Estimated by a model fitted to DFT

Q: What does surrogate r²SCAN+rVV10 give for the monoclinic Ni₃Sn₄(100)/orthorhombic NiGe(101) interface?
A: The W_sep is 2.97 J m-2.

Task: estimate the surrogate r²SCAN+rVV10 result for the hexagonal Tb(0001)/orthorhombic MgTi₂O₅(001) interface (remark: this method failed a lab check: work of separation).
Answer: W_sep 2.36 J m-2

Q: What does surrogate r²SCAN+rVV10 give for the cubic CoGa(110)/orthorhombic YSi(010) interface?
A: The W_sep is 2.35 J m-2.

Task: estimate the surrogate r²SCAN+rVV10 result for the cubic TlCl(100)/cubic KH(100) interface.
Answer: W_sep 0.3 J m-2

Task: estimate the surrogate r²SCAN+rVV10 result for the tetragonal Ti₅Te₄(100)/cubic Cu(100) interface.
Answer: W_sep 1.01 J m-2

Q: What does surrogate r²SCAN+rVV10 give for the orthorhombic VB(111)/cubic Ir(110) interface?
A: The W_sep is 5.27 J m-2.

Task: estimate the surrogate r²SCAN+rVV10 result for Pm-3m ScRh3(110) on Pa-3 RuS2(100) (remark: this method failed a lab check: work of separation).
Answer: W_sep 2.64 J m-2

Q: What does surrogate r²SCAN+rVV10 give for the orthorhombic NiB(010)/W(111) (Pm-3n) interface?
A: The W_sep is 4.68 J m-2.

Task: estimate the surrogate r²SCAN+rVV10 result for the hexagonal MoSe₂(0001)/rhombohedral CaPdF₆(01-12) interface.
Answer: W_sep 0.3 J m-2

Task: estimate the surrogate r²SCAN+rVV10 result for the cubic VRh₃(100)/cubic LaNi₂(100) interface.
Answer: W_sep 4.16 J m-2

Q: What does surrogate r²SCAN+rVV10 give for the monoclinic NbAs₂(001)/orthorhombic FeSe₂(010) interface (remark: this method failed a lab check: work of separation)?
A: The W_sep is 2.17 J m-2.

Task: estimate the surrogate r²SCAN+rVV10 result for the hexagonal Cr₂AlC(0001)/orthorhombic YSi(001) interface.
Answer: W_sep 3.16 J m-2

Q: What does surrogate r²SCAN+rVV10 give for Cmc21 Ge2ON2(010) on P-1 Ca2V2O7(100)?
A: The W_sep is 1.52 J m-2.

Task: estimate the surrogate r²SCAN+rVV10 result for the cubic Ta(100)/cubic CsAu(110) interface (remark: this method failed a lab check: work of separation).
Answer: W_sep 1.63 J m-2

Q: What does surrogate r²SCAN+rVV10 give for the tetragonal GeO₂(110)/cubic KCl(110) interface?
A: The W_sep is 0.72 J m-2.

Task: estimate the surrogate r²SCAN+rVV10 result for the cubic Cs₂GeF₆(111)/monoclinic SrAl₄O₇(100) interface.
Answer: W_sep 0.47 J m-2

Q: What does surrogate r²SCAN+rVV10 give for the cubic LaNi₂(110)/orthorhombic ZrO₂(110) interface (remark: this method failed a lab check: work of separation)?
A: The W_sep is 2.19 J m-2.

Task: estimate the surrogate r²SCAN+rVV10 result for the cubic Ca(100)/hexagonal NbAu₂(10-10) interface.
Answer: W_sep 2.96 J m-2

Task: estimate the surrogate r²SCAN+rVV10 result for Ir(001)/polar orthorhombic hafnia-type HfO₂(100) (remark: this method failed a lab check: a work of adhesion's change between two substrates).
Answer: W_sep 1.98 J m-2

Task: estimate the surrogate r²SCAN+rVV10 result for the orthorhombic Sc₂S₃(001)/cubic LiAlSi(110) interface.
Answer: W_sep 0.81 J m-2

Q: What does surrogate r²SCAN+rVV10 give for the hexagonal Sc₅Ge₃(10-10)/tetragonal BaTe₃(100) interface (remark: this method failed a lab check: work of separation)?
A: The W_sep is 2.3 J m-2.

Q: What does surrogate r²SCAN+rVV10 give for the cubic ThRh₃(110)/orthorhombic Rh₂S₃(001) interface (remark: this method failed a lab check: work of separation)?
A: The W_sep is 3.27 J m-2.

Task: estimate the surrogate r²SCAN+rVV10 result for I-42d CdSnP2(100) on Fm-3m SrS(100).
Answer: W_sep 0.33 J m-2

Task: estimate the surrogate r²SCAN+rVV10 result for the cubic NiMnSb(100)/tetragonal Ta₂Si(101) interface.
Answer: W_sep 3.97 J m-2